Surrogate-model predictions.

Calculations on MnTa2F12 (P-1) with ML-HSE yield a predicted energy band gap of 5.43 eV.
Calculations on monoclinic Na4GaAlTa2O10 (Cc, #9) with ML-r²SCAN yield an electronic part of the relative permittivity at the r²SCAN level of 3.56.
With ML-r2SCAN+rVV10 with HSE06 band edges, we obtain for bromine incorporated on the sulfur sublattice in orthorhombic Nb2PS10 (P2_12_12, #18) (remark: further charges may be stable) a trap level Et − Ev (+1/0) of 0.65 eV.
With ML-r2SCAN+rVV10, we obtain for amorphous In57P22Sn17Nb4 oxide (remark: a learned potential made the glass) a formation energy relative to the pure elements of -2.04 eV/atom.
With ML-r²SCAN, we obtain for trigonal InAs5O9 (P-3, #147) a static dielectric constant κ of 8.3.
Calculations on monoclinic Rb2VSe2S (C2/m, #12) with ML-r2SCAN+rVV10 yield a bulk elastic modulus of 20.1 GPa.
Calculations on Si0.51Al0.49O1.276N0.319 glass with an ML model of a learned potential yield a ρ of 2.69 g/cm³.
With ML-r2SCAN with hybrid band edges, we obtain for an a-Y0.9Ta0.1O1.37N0.15/3C-SiC stack (remark: a learned potential made the glass; this method failed a lab check) an Ec(insulator) - Ec(semiconductor) of 2.34 eV.
Calculations on monoclinic KIBr (C2/m, #12) with ML-r²SCAN yield an electronic part of the relative permittivity at the r²SCAN level of 3.51.
With ML-r2SCAN+rVV10, we obtain for amorphous Si7Te56S37 (remark: a learned potential made the glass) a Young's modulus E of 17.3 GPa.
Calculations on trigonal potassium tellurate(IV) (P-3m1, #164) with ML-r²SCAN (remark: without LO-TO splitting) yield a highest phonon wavenumber at q = 0 (without LO–TO splitting) of 768 cm-1.
Calculations on amorphous Ga92Ag8 oxide with ML-r2SCAN+rVV10 (remark: a learned potential made the glass) yield a Young's modulus E of 111 GPa.
With ML-GGA-PBEsol, we obtain for Fe3NiSe (Cmmm) a room-temperature resistivity of 43.5 uOhm cm.
Calculations on the (0 1 0) surface of orthorhombic ZnLa2SnN4 (zinc lanthanum tin nitride) (Pmn2_1, #31) with ML-r²SCAN yield a DFT-r2SCAN adsorption energy of atomic oxygen of 0.59 eV.
With ML-r²SCAN, we obtain for cubic nickel(II) hydride (Fm-3m, #225) a predicted energy band gap of 0.00 eV.
With ML-r2SCAN+rVV10 with HSE06 band edges, we obtain for La on Te's site in Bi2Te2S (R-3m) (in the growth that favours it most) (remark: further charges may be stable) a midgap formation energy of 1.81 eV.